Within ML-DFT-r2SCAN, Ca₂Bi₂O₆ (R3̄) is found to have an electronic band gap at the r2SCAN level without SOC of 1.00 eV. Within ML-DFT-r2SCAN, As₃SeS₂ClF₂ (P3m1) is found to have an electronic band gap at the r2SCAN level without SOC of 1.83 eV. Within ML-DFT-r2SCAN, PdGaF7 (C2/c) is found to have an electronic band gap at the r2SCAN level without SOC of 1.57 eV. TeSO (Pbca) was studied in ML-DFT-r2SCAN, where its electronic band gap at the r2SCAN level without SOC equals 1.57 eV. Within ML-DFT-r2SCAN, Sr₃SnP₄ (Pnma) is found to have an electronic band gap at the r2SCAN level without SOC of 0.99 eV. Within ML-DFT-r2SCAN, Mg₂SnGe₂Te₂O₆ (C2/c) is found to have an electronic band gap at the r2SCAN level without SOC of 1.26 eV. Se₆H₈Br₂O₆ (P1̄) was studied in ML-DFT-r2SCAN, where its electronic band gap at the r2SCAN level without SOC equals 2.08 eV. Within ML-DFT-r2SCAN, LiBa2IO6 (Fm-3m) is found to have an electronic band gap at the r2SCAN level without SOC of 3.08 eV. Sr₃(SeO₃)₂Cl₂ (C2) was studied in ML-DFT-r2SCAN, where its electronic band gap at the r2SCAN level without SOC equals 4.77 eV. Within ML-DFT-r2SCAN, SrVSbO₆ (C2) is found to have an electronic band gap at the r2SCAN level without SOC of 2.38 eV. Rb₂RhF₈ (C2/m) was studied in ML-DFT-r2SCAN, where its electronic band gap at the r2SCAN level without SOC equals 0.90 eV. Ra₅GeH₄Br₂Cl₂O₇ (P4̄) was studied in ML-DFT-r2SCAN, where its electronic band gap at the r2SCAN level without SOC equals 4.47 eV. AuRhO₃ (P6₃/mmc) was studied in ML-DFT-r2SCAN, where its electronic band gap at the r2SCAN level without SOC equals 0.29 eV. Within ML-DFT-r2SCAN, Ba₂Ra₂DyTmO₆F₂ (P1̄) (remark: 4f levels left out) is found to have an electronic band gap at the r2SCAN level without SOC of 3.77 eV. HfAg2PtI4Cl4 (P212121) was studied in ML-DFT-r2SCAN, where its electronic band gap at the r2SCAN level without SOC equals 1.45 eV. Tl2Si2O5 (Pna21) was studied in ML-DFT-r2SCAN, where its electronic band gap at the r2SCAN level without SOC equals 3.34 eV. Sb₂SSeI₂ (R3̄) was studied in ML-DFT-r2SCAN, where its electronic band gap at the r2SCAN level without SOC equals 1.42 eV. Within ML-DFT-r2SCAN, AlRhO₃ (Pnma) is found to have an electronic band gap at the r2SCAN level without SOC of 1.77 eV. Within ML-DFT-r2SCAN, C₁₄H₁₄N₂O₂Te (P1̄) is found to have an electronic band gap at the r2SCAN level without SOC of 1.82 eV. Within ML-DFT-r2SCAN, Sr₄Eu₆MoO₁₆ (I4̄m2) is found to have an electronic band gap at the r2SCAN level without SOC of 0.61 eV. Within ML-DFT-r2SCAN, Ge12H14N4 (P-1) is found to have an electronic band gap at the r2SCAN level without SOC of 1.46 eV. Within ML-DFT-r2SCAN, Sr6P3N (R-3c) is found to have an electronic band gap at the r2SCAN level without SOC of 1.12 eV. Within ML-DFT-r2SCAN, ordered K₂.₅Li₀.₅N (P6₃/mmc) is found to have an electronic band gap at the r2SCAN level without SOC of 0.42 eV. Within ML-DFT-r2SCAN, B₃₆H₄₄ (P1̄) is found to have an electronic band gap at the r2SCAN level without SOC of 4.83 eV. Mg4SnS6 (Cc) was studied in ML-DFT-r2SCAN, where its electronic band gap at the r2SCAN level without SOC equals 2.74 eV. Within ML-DFT-r2SCAN, Si₆H₂₂N₂O₆P₂ (P2₁/c) is found to have an electronic band gap at the r2SCAN level without SOC of 5.57 eV. Within ML-DFT-r2SCAN, BaCu2SnS4 (C2) is found to have an electronic band gap at the r2SCAN level without SOC of 1.15 eV. Within ML-DFT-r2SCAN, HfTeSe (P2₁3) is found to have an electronic band gap at the r2SCAN level without SOC of 0.69 eV. K₄Sn₂Cl₃F₉ (P4/mmm) was studied in ML-DFT-r2SCAN, where its electronic band gap at the r2SCAN level without SOC equals 4.64 eV. Within ML-DFT-r2SCAN, Si18H17FO2S (Pna21) is found to have an electronic band gap at the r2SCAN level without SOC of 2.47 eV. Within ML-DFT-r2SCAN, Rb₂NaTlF₆ (P2₁/m) is found to have an electronic band gap at the r2SCAN level without SOC of 3.92 eV. ordered Al₀.₅In₀.₅Sb₃S₆ (P1) was studied in ML-DFT-r2SCAN, where its electronic band gap at the r2SCAN level without SOC equals 1.72 eV.